Machine-learning estimates, not calculations

## Fd-3m LiZn(110) on Pnnm CrB4(100)
ML-estimated r²SCAN+rVV10 results
W_sep: 3.1 J/m²